ML estimates for possibly hypothetical materials (not simulated directly).

Crystal	Method	Remark	φBn [eV]
Sr2PdO3(001) contacted by Au(100)	ML-r²SCAN+rVV10 with HSE06 band edges	this method failed a lab check	0.99
hexagonal CdS(11-20) contacted by NdSb(100)	ML-r²SCAN+rVV10 with HSE06 band edges	this method failed a lab check; 4f levels left out	0.27
Pmmn Ag3Sn(100) on P63/mmc Al5C3N(0001)	ML-r²SCAN+rVV10 with HSE06 band edges	this method failed a lab check	1.03
Ga2AsP(100) [zincblende (110)] contacted by NiSb2(010)	ML-r²SCAN+rVV10 with HSE06 band edges	this method failed a lab check	1.20
Cu3NbS4(110) contacted by Cu(111)	ML-r²SCAN+rVV10 with HSE06 band edges	this method failed a lab check	0.98
SiC(100) (F-43m) contacted by MnSb(10-10)	ML-r²SCAN+rVV10 with HSE06 band edges	this method failed a lab check	0.39
Ca2SnO4(101) contacted by TmMg(100)	ML-r²SCAN+rVV10 with HSE06 band edges	this method failed a lab check; 4f levels left out	0.18
P-6m2 WN(0001) on Ibam Ba2ZnSb2(010)	ML-r²SCAN+rVV10 with HSE06 band edges	this method failed a lab check	0.16
CaZn2P2(0001) contacted by bcc W(111)	ML-r²SCAN+rVV10 with HSE06 band edges	this method failed a lab check	0.61
P6/mmm LaCu2(10-11) on Fm-3m CaO(100)	ML-r²SCAN+rVV10 with HSE06 band edges	this method failed a lab check	1.53
CeO2(111) contacted by Pb(100)	ML-r²SCAN+rVV10 with HSE06 band edges	this method failed a lab check	0.77
Ag3PS4(100) contacted by FeNi3(110)	ML-r²SCAN+rVV10 with HSE06 band edges	this method failed a lab check	1.17
MoO3(100) contacted by Mg(10-11)	ML-r²SCAN+rVV10 with HSE06 band edges	this method failed a lab check	0.09
cubic GeTe(111) contacted by TiSi2(001) (Fddd)	ML-r²SCAN+rVV10 with HSE06 band edges	this method failed a lab check	0.22
MgPdF6(01-12) contacted by PrMg2(111)	ML-r²SCAN+rVV10 with HSE06 band edges	this method failed a lab check; 4f levels left out	0.87
Fm-3m CoSi2(111) on P-4m2 Si3Ge(112) [diamond structure (110)]	ML-r²SCAN+rVV10 with HSE06 band edges	this method failed a lab check	0.38